Predictions of a model fitted to DFT for possibly hypothetical materials

ML-DFT-r2SCAN run on rhombohedral CdZnHf2Cs2F14 (space group R-3, no. 148) finished: electronic permittivity = 2.22